Estimates, from a fitted model

For each compound: ML-estimated average atomic volume [Å³]; ML-estimated heat of formation [eV per atom]; ML-estimated hardness [gigapascals]; ML-estimated characteristic Debye temperature [K]
K6TaP3O is 28.7 -0.89 1.70 210
Ba2AuN2F is 21.4 -1.36 2.84 201
Pr2Cu2GeO7 is 12.69 -2.38 7.7 419
C14H14Cl6Sn is 13.22 -0.12 1.07 211
LiNbWS6 is 21.2 -0.87 2.37 232
TlNdTe2 is 35.2 -1.19 1.32 153
HfZnN2 is 12.16 -1.20 11.3 412
AlTe3 [#63] is 32.2 -0.37 0.91 161
KLaZnC6N6 is 19.69 -0.23 2.11 221
IrNbRhGe2 is 15.31 -0.51 6.6 266
CeScI4 is 36.4 -1.49 1.18 133
As3OZr3 is 18.96 -1.64 6.8 300
Rb3Li2O4 [#14] is 17.00 -1.41 1.54 253
KZnSiO3F is 14.45 -2.74 4.96 400
Rb2CeSm2Se4O14 is 17.09 -2.21 3.43 286
HoAl3Ba2O8 is 15.28 -3.51 7.7 411